Neural-network predictions for possibly hypothetical materials (not simulated directly).

ML-r²SCAN+rVV10 run on double-layer SnTeS (remark: this method failed a lab check) finished: work of separation = 0.267 J/m²
ML-r²SCAN+rVV10 run on bilayer CaI2 (remark: this method failed a lab check) finished: work of separation = 0.163 J/m²
ML-r²SCAN+rVV10 run on double-layer CoSbTe4 (remark: this method failed a lab check) finished: work of separation = 0.448 J/m²
ML-r²SCAN+rVV10 run on double-layer CuInP2Se6 (remark: this method failed a lab check) finished: work of separation = 0.277 J/m²
ML-r²SCAN+rVV10 run on double-layer NbNi2Se3 (remark: this method failed a lab check) finished: work of separation = 0.350 J/m²
ML-r²SCAN+rVV10 run on double-layer CoAs (remark: this method failed a lab check) finished: work of separation = 0.533 J/m²
ML-r²SCAN+rVV10 run on bilayer Sr3Fe2O5I2 (remark: this method failed a lab check) finished: work of separation = 0.292 J/m²
ML-r²SCAN+rVV10 run on bilayer CuC6N6H4O2 (remark: this method failed a lab check) finished: work of separation = 0.263 J/m²
ML-r²SCAN+rVV10 run on double-layer LiOH (remark: this method failed a lab check) finished: work of separation = 0.307 J/m²
ML-r²SCAN+rVV10 run on double-layer HfNBr (remark: this method failed a lab check) finished: work of separation = 0.254 J/m²
ML-r²SCAN+rVV10 run on double-layer LuSe3 (remark: this method failed a lab check) finished: work of separation = 0.385 J/m²
ML-r²SCAN+rVV10 run on double-layer CrPS3 (remark: this method failed a lab check) finished: work of separation = 0.270 J/m²
ML-r²SCAN+rVV10 run on double-layer VTe2 (remark: this method failed a lab check) finished: work of separation = 0.361 J/m²
ML-r²SCAN+rVV10 run on double-layer AgGeTe (remark: this method failed a lab check) finished: work of separation = 0.344 J/m²
ML-r²SCAN+rVV10 run on double-layer VO(OAs)2 (remark: this method failed a lab check) finished: work of separation = 0.362 J/m²
ML-r²SCAN+rVV10 run on double-layer V2PtS6 (remark: this method failed a lab check) finished: work of separation = 0.363 J/m²
ML-r²SCAN+rVV10 run on bilayer HgPSe3 (remark: this method failed a lab check) finished: work of separation = 0.272 J/m²
ML-r²SCAN+rVV10 run on bilayer PdS2 (remark: this method failed a lab check) finished: work of separation = 0.400 J/m²
ML-r²SCAN+rVV10 run on bilayer Zr3Se2 (remark: this method failed a lab check) finished: work of separation = 0.451 J/m²
ML-r²SCAN+rVV10 run on double-layer SnBi2Se4 (remark: this method failed a lab check) finished: work of separation = 0.297 J/m²
ML-r²SCAN+rVV10 run on double-layer NbOsTe4 (remark: this method failed a lab check) finished: work of separation = 0.374 J/m²
ML-r²SCAN+rVV10 run on double-layer CaBi2(H2O)2 (remark: this method failed a lab check) finished: work of separation = 0.383 J/m²
ML-r²SCAN+rVV10 run on double-layer MnTa2F12 (remark: this method failed a lab check) finished: work of separation = 0.298 J/m²
ML-r²SCAN+rVV10 run on bilayer MnBi2Te4 (remark: this method failed a lab check) finished: work of separation = 0.301 J/m²
ML-r²SCAN+rVV10 run on double-layer Ta3Cl8 (remark: this method failed a lab check) finished: work of separation = 0.234 J/m²
ML-r²SCAN+rVV10 run on double-layer CaCrTe2Se6 (remark: this method failed a lab check) finished: work of separation = 0.328 J/m²
ML-r²SCAN+rVV10 run on double-layer VAgP2S6 (remark: this method failed a lab check) finished: work of separation = 0.249 J/m²
ML-r²SCAN+rVV10 run on bilayer ThNBr (remark: this method failed a lab check) finished: work of separation = 0.368 J/m²
ML-r²SCAN+rVV10 run on double-layer Nb2Ge3Te5 (remark: this method failed a lab check) finished: work of separation = 0.346 J/m²
ML-r²SCAN+rVV10 run on double-layer TeS2 (remark: this method failed a lab check) finished: work of separation = 0.276 J/m²
ML-r²SCAN+rVV10 run on double-layer ScAsS4 (remark: this method failed a lab check) finished: work of separation = 0.239 J/m²
ML-r²SCAN+rVV10 run on bilayer TaFe2Te2 (remark: this method failed a lab check) finished: work of separation = 0.370 J/m²